Surrogate-model predictions

Formula	Space group	System	Functional	Remark	Result
sinoite (Si2N2O)	-	Te dopant on a N site paired with a B dopant on a Si site (TeN–BSi)	ML-estimated hybrid DFT (HSE06)	shallow levels aren't counted	(0/2-) thermodynamic transition level above the valence band edge 5.86 eV
Hf1 O2	Pca21	Cr interstitial paired with a Mg dopant on a Hf site (Cr_i–Mg_Hf)	ML-estimated hybrid DFT (HSE06)	-	pair binding energy (neutral defects, positive means attraction) 6.19 eV
alpha-quartz SiO2	P3221	Sc dopant on a Si site paired with a Br dopant on an O site (ScSi–BrO)	ML-predicted hybrid DFT (HSE06)	-	pair binding energy (Br_O^1+ + Sc_Si^1+ ⇌ (Br_O–Sc_Si)^2+, positive means attraction) 1.8 eV
C	Fd-3m	Pt on C's site next to interstitial Ni	estimated hybrid DFT (HSE06)	shallow levels aren't counted	(0/1-) thermodynamic transition level above the valence band edge 3.16 eV